Machine-learning estimates, not calculations

P-3m1 Ti2O(01-11) on P63mc MoN(10-10)
functional: ML-r²SCAN+rVV10
interfacial work of separation: 4.14 J m-2

Fm-3m Co2FeAl(100) on Pna21 BiInO3(100)
functional: ML-r²SCAN+rVV10
remark: this method failed a lab check: work of separation
interfacial work of separation: 2.26 J m-2

P63/mmc Cd(10-10) on Pm-3m VRh3(100)
functional: ML-r²SCAN+rVV10
interfacial work of separation: 3.28 J m-2

GaSe(0001) (P6$_3$/mmc) on a cubic GaN(111)A substrate
functional: ML-r²SCAN+rVV10
interfacial work of separation: 0.19 J m-2